YGaO₃ (R3c) by ML-DFT (r2SCAN) → bulk modulus 175 GPa
film of cubic ZrRu (100) on tetragonal bismuth oxytelluride (103) by ML-r²SCAN+rVV10 with HSE06 band edges (remark: this method failed a lab check) → n-type Schottky barrier -0.43 eV
amorphous Si₀.₄₆B₀.₃₄Ti₀.₂O₁.₈₃ by ML-r²SCAN+rVV10 (remark: a learned potential made the glass) → elastic modulus 49.1 GPa
RbIO₂ (Cmcm), (113) face by ML-DFT (r2SCAN) → VBM depth below vacuum 4.84 eV
La₈Rh₅Ga (I-4) by ML-DFT (r2SCAN) → bulk modulus 58 GPa
Rb₁₀LiScSn₂F₂₀ (C2/m) by ML-DFT (r2SCAN) → estimated band gap 3.64 eV
Co₃Bi₄ (R-3m) by ML-r²SCAN+D4 → ΔEf 0.22 eV per atom
AlP (F-43m), Pt-for-Al substitution by ML-hybrid DFT (HSE06) (remark: further charges may be stable) → (0/+) thermodynamic transition level above the valence band edge 0.75 eV
TmAuAl₄Si₂ (R-3m) by ML-DFT (r2SCAN) → unscreened plasma frequency 4.16 eV
junction between AlₓGa₁₋ₓSb (x = 0.875) and InₓGa₁₋ₓSb (x = 0.3125), coherently strained to (001)-oriented GaSb by ML-HSE06 + SOC (remark: this method failed a lab check) → valence band offset (Al₀.₈₇₅Ga₀.₁₂₅Sb relative to In₀.₃₁₂₅Ga₀.₆₈₇₅Sb) -0.49 eV
BaCaCr2O8 (P-3m1), neutral Ca vacancy, Ca-rich by ML-r²SCAN+U → formation energy 11.37 eV
tetragonal copper zinc germanium selenide (101) with a cubic ceria (111) overlayer by ML-r²SCAN+rVV10 with HSE06 band edges → valence band offset (CeO₂ relative to Cu₂ZnGeSe₄) -2.21 eV
BaSr₅Te₆ (C2/m) by ML-r²SCAN and r²SCAN+rVV10 → high-frequency dielectric constant ε∞ 5.38
Fe₂O(GeO₃)₂ (P321) by ML-r²SCAN+U → hole effective mass mp* 7.3 mₑ
CAgO₂ (R-3m) by ML-DFT (r2SCAN) → optical dielectric constant calculated with r2SCAN 3.74
C₈H₆BrN₃O₂ (P-1) by ML-DFT (r2SCAN) → high-frequency dielectric constant ε∞ 3.15
SrCu₂CdS₃Cs (Cm) by ML-r²SCAN+rVV10 → shear elastic modulus 21.5 GPa
Ti2O3Cl2 (R-3) by ML-GW (G₀W₀@r²SCAN) → estimated band gap 4.20 eV
Sc₄CoCuAgAu (Cmmm) by ML-DFT (r2SCAN) → shear elastic modulus 43.8 GPa
Ru₄Ga₂Al₃ (I4/mmm) by ML-DFT (r2SCAN) → bulk modulus 204 GPa
Sr₈Ag₂N (C2/m) by ML-hybrid DFT (HSE06) → estimated band gap 0.00 eV
amorphous As₂₈Ge₂₇Sb₄₅ by ML-r²SCAN+rVV10 (remark: a learned potential made the glass) → per-atom formation energy 0.12 eV per atom
Tl(0001) on In2O3(01−12) (corundum structure) by ML-r²SCAN+rVV10 with HSE06 band edges → n-type Schottky barrier -0.17 eV
Pd₂ZrAl (Fm-3m), (111) face by ML-DFT (r2SCAN) → electron work function 4.64 eV
LaPd₃ contact to gallium nitride (0001) by ML-r²SCAN with HSE06 band edges (remark: this method failed a lab check) → n-type Schottky barrier 0.97 eV
TiP4O12 (P-1) by ML-r²SCAN+U → hole effective mass mp* 12.5 mₑ
YLaO₃ (P6₃cm), (10-10) face, from the bulk band edges by ML-DFT (r2SCAN) → VBM depth below vacuum 4.67 eV
amorphous Zr₀.₅₇Sc₀.₂₅Si₀.₁₈OxNy (N/(N+O) = 0.09) by ML-r²SCAN+rVV10 (remark: a learned potential made the glass) → density 4.60 g/cm^3
HfAl₂Pd₄Pt₃ (Pmma) by ML-r²SCAN, from the Fermi surface → mean plasma frequency 3.52 eV
Ti₅CAl₄ (Cmce) by ML-DFT (r2SCAN) → ΔEf -0.54 eV per atom
amorphous Ti₀.₆₈B₀.₁₈Al₀.₁₄O₁.₈₄ by ML-r²SCAN+rVV10 (remark: a learned potential made the glass) → per-atom formation energy -3.14 eV per atom
DyBO₃ (C2/c) by ML-DFT (r2SCAN) → shear elastic modulus 99 GPa